Learned estimates of DFT results for known or invented materials (not calculations)

We ran ML-r2SCAN meta-GGA on Li3IrMg3 (space group P63/m) and found that its compression modulus is 43 GPa.
We ran ML-r²SCAN+rVV10 on C16H14Cl3N3O (space group P-1) and found that its compression modulus is 13 GPa.
We ran ML-r²SCAN+rVV10 on CoS6TiW2 (space group Cmcm) and found that its compression modulus is 92 GPa.
We ran ML-r²SCAN+U on CaCo30FeO32 (space group P4/mmm) and found that its compression modulus is 197 GPa.
When Al8In6Au (space group P63/mmc) is calculated with ML-r²SCAN+rVV10, the compression modulus is 67 GPa.
When Ag3InZn (space group P213) is calculated with ML-r2SCAN meta-GGA, the compression modulus is 89 GPa.
We ran ML-DFT (PBEsol) on O3Pb2 (space group Pmc21) and found that its compression modulus is 78 GPa.
We ran ML-DFT (PBEsol) on Hf4Mn8MoRu3 (space group Amm2) and found that its compression modulus is 218 GPa.